Neural-network predictions for known or invented materials

Calculations on a NaTaO3/KTaxNb1−xO3 (x = 0.5) heterostructure, coherently strained to (001)-oriented SrTiO3 with an ML model of a dielectric-dependent hybrid with spin–orbit coupling (remark: this method failed a lab check) yield an electron barrier from the first layer into the second of -0.87 eV.